ScPaTe4 [R-3m] by ML-r²SCANh → static dielectric constant 27
non-crystalline La0.77Al0.15B0.08Ox by ML-r²SCAN+rVV10 (remark: a learned potential made the glass) → E 81 GPa
non-crystalline barium boron oxynitride (B/(Ba+B) = 0.35, N/(N+O) = 0.28) by ML-r2SCAN (remark: a learned potential made the glass) → total dielectric constant (electronic + ionic) 14
PdAuBiO6 [C2/c] by ML-r2SCAN (remark: without LO-TO splitting) → maximum zone-center phonon frequency (no LO-TO splitting) 624 cm-1
Mg4SbPO [I4mm] by ML-r2SCAN → ΔH_f -1.3 eV atom⁻¹
Ca2Sb2Te5 [P-3m1] by ML-r²SCAN and r²SCAN+rVV10 → static dielectric constant 51
Ba5Mg6Ag12Sb12 [Amm2] by ML-PBEsol → modulus of elasticity in shear 26 GPa
SrSi9Pd4Au4 [R3] by ML-r2SCAN → modulus of elasticity in shear 44 GPa
V3Cr3Au2 [Ia-3d] by ML-r²SCAN, quasi-harmonic to first order → mean linear thermal expansion coefficient at room temperature from r2SCAN 12 ×10⁻⁶ K⁻¹
amorphous Hf77Te23 oxide by ML-r²SCAN+rVV10 (remark: a learned potential made the glass) → dens. 8.3 g/cc
Y2TiO5 [Pnma], (100) surface, from the bulk band edges by ML-r2SCAN → ionization potential 6.3 eV
Li10Ac3Fe6IO27 [Amm2] by ML-r²SCAN+U → ΔH_f -2.0 eV atom⁻¹
Hf2TiO6 [P21/c] by ML-r2SCAN → CBM effective mass 5 m₀
CoSn2 on a GaN(10-10) substrate by ML-r2SCAN → interface energy 1.4 J m-2
ZrSn2N4 [P-3m1] by ML-r2SCAN → bulk modulus B_0 94 GPa
non-crystalline Mg0.61Ti0.39O1.39 by ML-r²SCAN+rVV10 (remark: a learned potential made the glass) → dens. 3.5 g/cc